Formula  Symmetry  Case  Theory  Electron affinity [eV]
Ba4BiAsO  I4mm  (100) surface, from the bulk band edges  ML-r2SCAN+rVV10  1.92
monoclinic GeI2 (germanium(II) iodide)  C2/m, no. 12  (001) facet, from the bulk band edges  ML-r2SCAN+rVV10  3.72
Ca3Sc2WO9  P-3m1  (01-11) surface, from the bulk band edges  ML-DFT-r2SCAN  2.60
orthorhombic SrCrO4 (strontium chromate(VI))  Cmcm, no. 63  (011) facet, from the bulk band edges  ML-DFT-HSE06  4.30